Surrogate-model predictions

Crystal; Method; Work of separation [J/m²]
Pm-3m Sr3SnO(110)/P63/mmc Mo2GaC(0001) interface; ML-predicted r2SCAN+rVV10; 1.6
Cmcm Nb2B3(010) on P6422 TaSi2(10-10); ML-predicted r2SCAN+rVV10; 4
C2/m Al2O3(100) on P-4m2 AlInP2(001) [zincblende (100)]; ML-predicted r2SCAN+rVV10; 0.5
Pm-3m RuAl(111)/P-3m1 Ni2In3(01-11) interface; ML-predicted r2SCAN+rVV10; 3.3